None of the values below was calculated or measured; each is a machine-learned estimate of what the named method would yield. Some random noise has been added.

At the estimated HSE06 level, the defect binding energy (pair and separate parts all uncharged, positive means bound) for an interstitial S atom paired with the Na-on-Si substitution at nearest-neighbour distance in SiO2 is 7.82 eV.
Here the work of separation after relaxation for the NiAl(110)/CoSi2(110) (fluorite structure) interface with 9.2e14 Cl atoms per square centimetre (remark: not checked against measurements) is given by estimated r2SCAN as 0.14 J/m2.
According to estimated r2SCAN, the relaxed work of separation (cost per unit area of detaching the film, with the impurity on the more favourable face) for NiAl(110) in contact with FeB-type TiB(101) across an interface containing 5.8e14 Cl atoms per square centimetre (remark: not checked against measurements) equals 0.0 J/m2.
System: Rh2Sb (relaxed from COD 7222905) on Si(001) with a single B atom replacing Si at the interface (remark: an idealized interface); functional: estimated r2SCAN; segregation energy (energy change on moving the dopant from inside the semiconductor to its most stable interface site): about -1.04 eV.
When a pair of adjacent defects in BN (P63/mmc) comprising the Cl-on-N substitution and a single Sc interstitial is treated with estimated HSE06, the pairing energy (isolated neutral defects minus neutral pair, positive if bound) is 2.5 eV.
Estimated HSE06 | Ge occupying one Ce site next to Pt substituting for Ce in fluorite CeO2 | neutral binding energy (referenced to the two isolated neutral defects, positive if pairing is favoured) | -0.1 eV
For a system consisting of the Mo/Si(111) heterointerface hosting a single Cu interstitial (remark: an idealized interface), the estimated r2SCAN segregation energy (dopant energy at the best interface site minus that inside the semiconductor) is -1.0 eV.
The neutral binding energy (referenced to the two isolated neutral defects, positive if pairing is favoured) for a substitutional Ti atom directly beside Sn on a host lattice site in germanium, according to estimated HSE06, is 0.6 eV.
Evaluating the pair binding energy (energy of the isolated neutral defects minus that of the neutral pair) for the Zn_i defect and the Cu interstitial side by side in SiGe with estimated HSE06 gives 0.4 eV.
Turning to Be(0001) in contact with fluorite-type NiSi2(110) across an interface containing O at an areal density of 12.2 nm^-2 (remark: not checked against measurements), the estimated r2SCAN work of separation amounts to 0.23 J/m².
The estimated HSE06 number for the complex binding energy (sum of the two neutral formation energies minus that of the neutral pair) of the first-neighbour pair formed by Nb at an interstitial site and substitutional Br on the Ge site in SiGe is 2.17 eV.
With estimated HSE06, the neutral-state binding energy for the B_i defect paired with the Fe-on-Si substitution at nearest-neighbour distance in SiGe, ordered as zinc blende (the real alloy is random) is 3.7 eV.
We report the estimated HSE06 binding energy (separated minus paired, all defects neutral) for an interstitial Co atom and an extra Nb atom between lattice sites on neighbouring sites in zinc-blende BAs as 1.2 eV.
